Surrogate-model predictions

ML-predicted HSE06 hybrid DFT gives a pair made of zinc on the carbon site and magnesium on the silicon site in 4H-silicon carbide [P6₃mc] an association energy (> 0 is attractive) for (Mg_Si-Zn_C)⁻² from Mg_Si⁻² + Zn_C⁰ of 0.88 eV. ML-predicted HSE06 hybrid DFT gives a pair made of an oxygen-site vacancy and nitrogen on the oxygen site in monoclinic hafnia an association energy (> 0 is attractive) for Fermi level at the host's own trapped hole's level of -1.52 eV. ML-estimated HSE06 hybrid DFT predicts that a pair made of zinc on the silicon site and beryllium on the silicon site in alpha-quartz silica [P3₂21] has an association energy (> 0 is attractive) for EF at midgap of -1.34 eV.